Formula  Space group  Theory  Result
LaF3  P-1  ML-DFT-HSE06  electronic dielectric constant 2.62
Cs2Mg6SeTe6  Pc  ML-DFT-r2SCAN  electronic dielectric constant 4.53
AuBiCs2  Cmcm  ML-HSE06+D3  electronic dielectric constant 7.14
Cr4MgO8Zn  F-43m  ML-r2SCAN+U and HSE06  electronic dielectric constant 4.19
Cu3GeSi2O9  P-1  ML-r2SCAN+U and HSE06  electronic dielectric constant 3.08
Au2O6PdSr  R3  ML-DFT-r2SCAN  electronic dielectric constant 8.0
Ba5(AsO4)3S  P21/m  ML-r2SCAN0  electronic dielectric constant 3.00
BaHgO8Sb4  C2/m  ML-DFT-HSE06  electronic dielectric constant 4.22
BN4PSi  R3  ML-DFT-HSE06  electronic dielectric constant 3.65
Nb2O3I4  C2/c  ML-DFT-r2SCAN  ε∞ (r2SCAN) 6.50
Al2O7Zr2  Fd-3m  ML-DFT-HSE06  electronic dielectric constant 4.24
Mg2TaN3  Cmme  ML-DFT-r2SCAN  ε∞ (r2SCAN) 5.40
Ge7N14Pa3RaSb  Pc  ML-DFT-HSE06  electronic dielectric constant 6.29
Y4Ta2As2Pd3S18  P-3m1  ML-DFT-r2SCAN  ε∞ (r2SCAN) 7.84
Ba4CaTe5  I4/mmm  ML-r2SCAN and r2SCAN+rVV10  electronic dielectric constant 5.48
O2RbSc  P212121  ML-DFT-r2SCAN  ε∞ (r2SCAN) 3.03
BO3Si  P21/c  ML-DFT-HSE06  electronic dielectric constant 2.37
Ba2GeS2Te2  P21/m  ML-DFT-HSE06  electronic dielectric constant 5.79
Cs6F8Ni  R-3  ML-PBE0  electronic dielectric constant 2.21
KIn6SbAs4Te2  P-4m2  ML-DFT-r2SCAN  ε∞ (r2SCAN) 11.1
Al2BiS4  P4/nnc  ML-DFT-r2SCAN  ε∞ (r2SCAN) 5.76
B12BaO21Zn2  P21212  ML-DFT-r2SCAN  ε∞ (r2SCAN) 2.72
BBa3PS7  Pnma  ML-DFT-HSE06  electronic dielectric constant 4.42
In4NiO7  P1  ML-r2SCANh  electronic dielectric constant 4.33